Estimated by a model fitted to DFT

{"compound": "Pb2ZrTiO6(110) [perovskite (100)]/PrBr3(10-11) interface", "method": "ML-r2SCAN+rVV10", "work of separation [J/m²]": 0.4}
{"compound": "I41/amd YSi2(103) on Pm-3m HoMg(100)", "method": "ML-r2SCAN+rVV10", "work of separation [J/m²]": 2.5}
{"compound": "GaPO4(10-10)/K2Se(111) interface", "method": "ML-r2SCAN+rVV10", "work of separation [J/m²]": 0.5}
{"compound": "Ba2ZrS4(001)/SrZrN2(10-14) interface", "method": "ML-r2SCAN+rVV10", "work of separation [J/m²]": 0.6}
{"compound": "ThNi2(0001)/β-W(110) interface", "method": "ML-r2SCAN+rVV10", "work of separation [J/m²]": 5.2}
{"compound": "CaWO4(112)/RbLuO2(10-14) interface", "method": "ML-r2SCAN+rVV10", "work of separation [J/m²]": 0.8}
{"compound": "fcc Co(100)/tetragonal YSi2(001) interface", "method": "ML-r2SCAN+rVV10", "work of separation [J/m²]": 3.8}
{"compound": "Sb(0001)/K2PtCl6(111) interface", "method": "ML-r2SCAN+rVV10", "remark": "this method failed a lab check: work of separation", "work of separation [J/m²]": 0.3}
{"compound": "RbO(011)/AgInTe2(110) interface", "method": "ML-r2SCAN+rVV10", "work of separation [J/m²]": 0.3}
{"compound": "V2O5(001)/c-BN(110) interface", "method": "ML-r2SCAN+rVV10", "work of separation [J/m²]": 0.8}
{"compound": "BiOF(001)/ZnGeP2(100) interface", "method": "ML-r2SCAN+rVV10", "work of separation [J/m²]": 0.6}
{"compound": "Mo3Ge(111)/CuAu(001) interface", "method": "ML-r2SCAN+rVV10", "work of separation [J/m²]": 4}
{"compound": "hexagonal ZnS(10-10) [4H polytype]/Dy2O2Te(101) interface", "method": "ML-r2SCAN+rVV10", "work of separation [J/m²]": 0.9}
{"compound": "CdZnTe2(100) [zincblende (110)]/BaHCl(001) interface", "method": "ML-r2SCAN+rVV10", "work of separation [J/m²]": 0.3}
{"compound": "ZnIn2Se4(100)/Li2S(110) interface", "method": "ML-r2SCAN+rVV10", "work of separation [J/m²]": 0.2}
{"compound": "PtAl(100)/ScNbO4(010) interface", "method": "ML-r2SCAN+rVV10", "remark": "this method failed a lab check: work of separation", "work of separation [J/m²]": 1.4}
{"compound": "Ta2B(101) (CuAl2 type)–Ni(111) interface", "method": "ML-r2SCAN+rVV10", "remark": "this method has passed no lab check, and failed one on pairs that react", "work of separation [J/m²]": 4.6}
{"compound": "Fm-3m Ag(100) on R-3m KLuS2(10-14)", "method": "ML-r2SCAN+rVV10", "remark": "this method failed a lab check: work of separation", "work of separation [J/m²]": 0.7}
{"compound": "c-BN(110)/SnF3(110) interface", "method": "ML-r2SCAN+rVV10", "work of separation [J/m²]": 1}
{"compound": "Pnma ZrGe(001) on P63mc MgTe(10-10)", "method": "ML-r2SCAN+rVV10", "remark": "this method failed a lab check: work of separation", "work of separation [J/m²]": 0.8}
{"compound": "TaGe2(10-10)/rhombohedral BaTiO3(11-20) interface", "method": "ML-r2SCAN+rVV10", "remark": "this method failed a lab check: work of separation", "work of separation [J/m²]": 1.7}
{"compound": "TaGe2(10-11)/Mg(0001) interface", "method": "ML-r2SCAN+rVV10", "work of separation [J/m²]": 1.8}
{"compound": "NdB6(111)/monoclinic MoO2(10-1) interface", "method": "ML-r2SCAN+rVV10", "work of separation [J/m²]": 1.8}
{"compound": "VN(110) (rock salt type)–RuAl(110) interface", "method": "ML-r2SCAN+rVV10", "remark": "this method has passed no lab check, and failed one on pairs that react", "work of separation [J/m²]": 3.7}
{"compound": "V2O5(001) (shcherbinaite type)–Mg(0001) interface", "method": "ML-r2SCAN+rVV10", "remark": "this method failed a lab check: a work of adhesion's change between two substrates", "work of separation [J/m²]": 2.7}
{"compound": "Cs2PtC2(10-10)/MgIn2S4(100) interface", "method": "ML-r2SCAN+rVV10", "work of separation [J/m²]": 0.5}
{"compound": "Fm-3m NdS(100) on Pnnm CrB4(101)", "method": "ML-r2SCAN+rVV10", "work of separation [J/m²]": 2}
{"compound": "Fd-3m ZrMo2(110) on R-3c Ti2O3(01-12)", "method": "ML-r2SCAN+rVV10", "work of separation [J/m²]": 2.7}
{"compound": "YB4(100)/PdGe(011) interface", "method": "ML-r2SCAN+rVV10", "work of separation [J/m²]": 2.2}
{"compound": "Bi2O2Se(101)/YCuS2(001) interface", "method": "ML-r2SCAN+rVV10", "work of separation [J/m²]": 0.5}
{"compound": "Fm-3m Pb(110) on R-3m RbLuO2(0001)", "method": "ML-r2SCAN+rVV10", "remark": "this method failed a lab check: work of separation", "work of separation [J/m²]": 0.4}
{"compound": "NbGe2(10-10)/FeNi(001) interface", "method": "ML-r2SCAN+rVV10", "work of separation [J/m²]": 3.2}